Surrogate-model predictions

{"formula": "Fd3̄m silicon(100)/R3̄m cadmium cyanamide (112̄0) interface", "xc": "ML-predicted r2SCAN+rVV10", "work of separation [J/m²]": 1.63}
{"formula": "Pnma Pt3Ge2(100) on Fm-3m KI(110)", "xc": "ML-predicted r2SCAN+rVV10", "remark": "this method failed a lab check: work of separation", "work of separation [J/m²]": 0.7}
{"formula": "Pm-3m MgPd(100) on Pnma HfSi(001)", "xc": "ML-predicted r2SCAN+rVV10", "work of separation [J/m²]": 3.37}
{"formula": "R3̄c aluminum fluoride (112̄0)/Fm3̄m lithium fluoride (100) interface", "xc": "ML-predicted r2SCAN+rVV10", "work of separation [J/m²]": 0.63}
{"formula": "P4/mbm yttrium tetraboride (100)/P6₃/mmc titanium aluminum carbide 312 (0001) interface", "xc": "ML-predicted r2SCAN+rVV10", "work of separation [J/m²]": 3.14}
{"formula": "Fm3̄m PtSn₂(111)/Cmcm YGe₃(001) interface", "xc": "ML-predicted r2SCAN+rVV10", "work of separation [J/m²]": 1.23}
{"formula": "AgMg(110)–MnP-structured palladium monosilicide (111) interface", "xc": "ML-predicted r2SCAN+rVV10", "remark": "this method has passed no lab check, and failed one on pairs that react", "work of separation [J/m²]": 2.18}
{"formula": "I4/mmm indium(110)/C2/m aluminum niobate (001) interface", "xc": "ML-predicted r2SCAN+rVV10", "remark": "this method failed a lab check: work of separation", "work of separation [J/m²]": 0.32}
{"formula": "Fm-3m Pt(100) on Fm-3m Cu(111)", "xc": "ML-predicted r2SCAN+rVV10", "work of separation [J/m²]": 4.13}
{"formula": "Pm3̄m tetrairon nitride (100)/P6₃/mmc zirconium(101̄1) interface", "xc": "ML-predicted r2SCAN+rVV10", "work of separation [J/m²]": 4.01}
{"formula": "P-6m2 MoP(10-11) on Fm-3m Al(111)", "xc": "ML-predicted r2SCAN+rVV10", "work of separation [J/m²]": 3.07}
{"formula": "Pm-3m TiRu(100) on P-3m1 Ta2C(0001)", "xc": "ML-predicted r2SCAN+rVV10", "work of separation [J/m²]": 5.48}
{"formula": "P6₃/mmc titanium(101̄0)/Pm3̄m iron rhodium (110) interface", "xc": "ML-predicted r2SCAN+rVV10", "work of separation [J/m²]": 4.27}
{"formula": "Fm3̄m holmium monotelluride (100)/Fm3̄m barium sulfide (100) interface", "xc": "ML-predicted r2SCAN+rVV10", "remark": "this method failed a lab check: work of separation", "work of separation [J/m²]": 0.82}
{"formula": "Pm-3m TmIn3(100) on P-3m1 PtSe2(0001)", "xc": "ML-predicted r2SCAN+rVV10", "work of separation [J/m²]": 1.27}
{"formula": "I4/mcm Cr₅B₃(001)/Fm3̄m strontium oxide (100) interface", "xc": "ML-predicted r2SCAN+rVV10", "remark": "this method failed a lab check: work of separation", "work of separation [J/m²]": 1.65}
{"formula": "Pm3̄m LaPd₃(110)/I4₁md tantalum phosphide (101) interface", "xc": "ML-predicted r2SCAN+rVV10", "work of separation [J/m²]": 3.31}
{"formula": "Pm3̄m lanthanum tristannide (110)/P6/mmm magnesium diboride (101̄1) interface", "xc": "ML-predicted r2SCAN+rVV10", "work of separation [J/m²]": 1.59}
{"formula": "Cmcm yttrium monosilicide (010)/P2₁/m hafnium triselenide (001) interface", "xc": "ML-predicted r2SCAN+rVV10", "remark": "this method failed a lab check: work of separation", "work of separation [J/m²]": 1.98}
{"formula": "Pm3̄m potassium zinc fluoride (100)/Pnma antimony selenide (100) interface", "xc": "ML-predicted r2SCAN+rVV10", "work of separation [J/m²]": 0.34}
{"formula": "P6₃/mmc beryllium(101̄1)/Pm3̄m HoHg(111) interface", "xc": "ML-predicted r2SCAN+rVV10", "work of separation [J/m²]": 2.35}
{"formula": "La(111) on KBr(001) (rock salt structure)", "xc": "ML-predicted r2SCAN+rVV10", "remark": "this method failed a lab check: a work of adhesion's change between two substrates", "work of separation [J/m²]": 0.44}
{"formula": "R3̄m NaScO₂(101̄4)/P4/nmm praseodymium oxybromide (001) interface", "xc": "ML-predicted r2SCAN+rVV10", "work of separation [J/m²]": 0.26}
{"formula": "Pm3̄m VRh₃(100)/P4/mmm platinum manganese (110) interface", "xc": "ML-predicted r2SCAN+rVV10", "work of separation [J/m²]": 4.56}